These calculated values have been blurred a little, so none is exact.

The CBM of Sr3P2O8 relative to RbCl for R-3m Sr3P2O8(0001) on Fm-3m RbCl(100), according to approximate r2SCAN+rVV10 with HSE06 band edges, is 2.02 eV.
Approximate r2SCAN grain boundary segregation energy per defect for the Rh Σ11(113) grain boundary with Si substituted at the tight site: about 0.0 eV.
For the Al–vacancy pair moving on the Ti sublattice in hcp Ti (P63/mmc), the approximate r2SCAN monovacancy formation energy is 2.05 eV.
Checked the approximate r2SCAN energy barrier for three-dimensional migration for the Al–vacancy pair moving on the W sublattice in bcc W (Im-3m) and got 2.4 eV.
The approximate r2SCAN+rVV10 with HSE06 band edges data give the Schottky barrier height for holes for Sb2Te3(0001) [R-3m] contacted by Ti3AlC2(0001) [P63/mmc] (remark: this method failed a lab check: a barrier's change between two metals on one substrate) as about 0.4 eV.
We report the approximate HSE06 energy barrier for three-dimensional migration for interstitial Pt diffusion in anatase TiO2 (I41/amd, 2+ charge state) as 2.31 eV.
The entry for Te in place of Sb at the interface of InAs on GaSb(001) (1.33×10¹⁴ per cm²) records the approximate r2SCAN E(solute at interface) − E(solute in bulk GaSb) as about -0.21 eV.
[approximate r2SCAN with HSE06 band edges] The Schottky barrier height for electrons for Si(110) contacted by LaTe (remark: this method failed its lab check) is 1.0 eV.
This section concerns Hf on Al's site next to Zr on Al's site in wurtzite AlN (P63mc), whose binding energy of the complex for Hf_Al[0] + Zr_Al[0] → (Hf_Al-Zr_Al)[0] (energy cost of separating the pair) in approximate PBE0 is about 1.5 eV.
When the β-(AlxGa1−x)2O3 (x = 0.125)/β-Al0.5In0.25Ga1.25O3 heterojunction, pseudomorphic on β-Al0.25Ga1.75O3(010) (remark: this method failed a lab check: barrier for holes) is treated with approximate dielectric-dependent hybrid with spin–orbit coupling, the VBM of β-Al0.25Ga1.75O3 relative to β-Al0.5In0.25Ga1.25O3 is -0.3 eV.
The approximate r2SCAN functional places the relative energy E_rel at the antimony site in the 1st atomic plane of GaSb (main interface site taken as zero) for S_Sb at the InAs/GaSb(001) interface (1.33 x 10^14 cm^-2) at 0.02 eV.
The approximate r2SCAN+rVV10 with HSE06 band edges prediction for the CBM of BiGaO3 relative to SiC of the BiGaO3(001) [Pcca]/SiC(110) [F-43m] interface is -0.35 eV.
Question: For Al on Si's site next to a vacancy of O in ZrSiO4 (I41/amd), what is the binding energy of the complex for neutral pair from neutral constituents (energy cost of separating the pair) in approximate HSE06? Answer: 3.03 eV.
As for the Si0.5Ge0.5/Si(111) interface containing O interstitials (0.65 x 10^14 cm^-2) (remark: the alloy is an ordered stand-in), the E(solute at interface) − E(solute in bulk Si0.5Ge0.5) with approximate r2SCAN comes out at 0.07 eV.
